Properties predicted by machine learning for real and hypothetical materials:

ML-r2SCAN run on Li4O4Sn (space group Pnma, No. 62) finished: B = 68 GPa
ML-r2SCAN run on BaSi2Y2 (space group P4/mbm, No. 127) finished: interband imaginary permittivity ε″ at 3 eV = 12